Formula	Space group	System	Theory	Remark	Result
Pt$_{14}$RhV (010) surface	P4/mmm	-	ML-r²SCAN	-	specific surface energy 1.93 J m-2
amorphous boron silicon lanthanum oxynitride (Si/(B+Si+La) = 0.27, La/(B+Si+La) = 0.13, N/(N+O) = 0.32)	-	-	ML-r2SCAN+rVV10	a learned potential made the glass	mass density ρ$_m$ 2.96 g/cm3
ZnO	P6$_3$mc	silicon-for-zinc substitution	ML-r2SCAN with HSE06 band edges	further charges may be stable	(0/−) charge transition level above the VBM 3.15 eV
Zn$_3$RhSr$_2$ (11$\bar{2}$0) surface	R$\bar{3}$m	-	ML-RPBE	-	RPBE-calculated adsorption energy E$_{ads}$ for OH -1.40 eV
VPt deposited on CdS(0001)	-	-	ML-r²SCAN	-	areal energy density of the interface 0.72 J m-2
GaPtBa$_2$	R3m	-	ML-r²SCAN	-	shear modulus 4.32 GPa
ordered Sr$_{0.25}$Ca$_{0.75}$Te	Cmmm	300 K	ML-r²SCAN	-	phonon thermal conductivity of the isotopically pure crystal 7.2 W/m·K
SnFCl (101) surface	Pnma	from the bulk band edges	ML-HSE	-	valence band maximum below the vacuum level 6.69 eV